YPSe3S (space group P-1), Cl on Se's site | ML-HSE06 (remark: further charges may be stable) | (+/0) level relative to the valence band maximum 1.19 eV
Ti2Be2Zn4SnTe12 (space group I4mm), Ti_{Zn} | ML-r2SCAN+rVV10 with HSE06 band edges (remark: further charges may be stable) | (+/0) level relative to the valence band maximum 0.55 eV